crystal, method, remark, effective work function [eV]
amorphous zirconia covered by MoPb, ML-r2SCAN, a learned potential made the glass; this method failed a lab check, 4.20
crystalline HfWC2 on amorphous Al2O3, ML-r2SCAN, a learned potential made the glass; this method failed a lab check, 3.82
amorphous hafnium silicate covered by crystalline Cr₃Ag, ML-r2SCAN, a learned potential made the glass; this method failed a lab check, 4.22
amorphous alumina covered by crystalline NbWC₂, ML-r2SCAN, a learned potential made the glass; this method failed a lab check, 4.07
"amorphous hafnium oxide covered by crystalline Ag₃Nb, interfacial oxygen 2 nm⁻²", ML-r2SCAN, a learned potential made the glass; this method failed a lab check, 4.27
amorphous hafnium oxide covered by scandium bismuthide, ML-r2SCAN, a learned potential made the glass; this method failed a lab check, 3.40
amorphous hafnium oxide covered by Os₃Lu, ML-r2SCAN, a learned potential made the glass; this method failed a lab check, 3.73
largely disordered CaBi on amorphous HfSiO4, ML-r2SCAN, a learned potential made the glass; this method failed a lab check, 3.75
amorphous silica covered by AuBe, ML-r2SCAN, a learned potential made the glass; this method failed a lab check, 4.14
"amorphous zirconia covered by largely disordered Hf₃Pd, interfacial oxygen 4.5 nm⁻²", ML-r2SCAN, a learned potential made the glass; this method failed a lab check, 3.56
amorphous alumina covered by W₃Cd, ML-r2SCAN, a learned potential made the glass; this method failed a lab check, 4.03
amorphous hafnium oxide covered by crystalline FeGa, ML-r2SCAN, a learned potential made the glass; this method failed a lab check, 4.19
SrZr on amorphous SiO2, ML-r2SCAN, a learned potential made the glass; this method failed a lab check, 2.88
amorphous hafnium oxide covered by crystalline V₃MoN₄, ML-r2SCAN, a learned potential made the glass; this method failed a lab check, 3.99
"amorphous hafnium oxide covered by crystalline Ru₃Zr, interfacial oxygen 4.5 nm⁻²", ML-r2SCAN, a learned potential made the glass; this method failed a lab check, 4.38
"amorphous hafnium oxide covered by CrRh, interfacial oxygen 2 nm⁻²", ML-r2SCAN, a learned potential made the glass; this method failed a lab check, 4.46
amorphous hafnium oxide covered by crystalline AgMo, ML-r2SCAN, a learned potential made the glass; this method failed a lab check, 3.96
"amorphous zirconia covered by crystalline W₃Tc, interfacial oxygen 2 nm⁻²", ML-r2SCAN, a learned potential made the glass; this method failed a lab check, 4.15
WPd on amorphous ZrO2, ML-r2SCAN, a learned potential made the glass; this method failed a lab check, 4.33
MnZr on amorphous HfO2 with 2 O/nm² between them, ML-r2SCAN, a learned potential made the glass; this method failed a lab check, 3.58
amorphous silica covered by Cu₃Ta, ML-r2SCAN, a learned potential made the glass; this method failed a lab check, 4.03
amorphous zirconia covered by crystalline OsZrN₂, ML-r2SCAN, a learned potential made the glass; this method failed a lab check, 4.07
amorphous alumina covered by Lu₃Zr, ML-r2SCAN, a learned potential made the glass; this method failed a lab check, 3.42
Nb3Ir on amorphous HfO2, ML-r2SCAN, a learned potential made the glass; this method failed a lab check, 3.78
"amorphous hafnium oxide covered by crystalline Ti₃TaC₄, interfacial oxygen 2 nm⁻²", ML-r2SCAN, a learned potential made the glass; this method failed a lab check, 5.35
"amorphous alumina covered by strontium, interfacial oxygen 4.5 nm⁻²", ML-r2SCAN, a learned potential made the glass; this method failed a lab check, 3.17
"amorphous hafnium oxide covered by crystalline Hf₃MoC₄, interfacial oxygen 4.5 nm⁻²", ML-r2SCAN, a learned potential made the glass; this method failed a lab check, 3.74
amorphous zirconia covered by InSi, ML-r2SCAN, a learned potential made the glass; this method failed a lab check, 4.00
amorphous silica covered by Re₃Bi, ML-r2SCAN, a learned potential made the glass; this method failed a lab check, 4.14
RhSi on amorphous ZrO2 with 4.5 O/nm² between them, ML-r2SCAN, a learned potential made the glass; this method failed a lab check, 4.39
"amorphous hafnium oxide covered by crystalline NbPt, interfacial oxygen 7 nm⁻²", ML-r2SCAN, a learned potential made the glass; this method failed a lab check, 4.67
amorphous silica covered by Ta₃Pd, ML-r2SCAN, a learned potential made the glass; this method failed a lab check, 4.16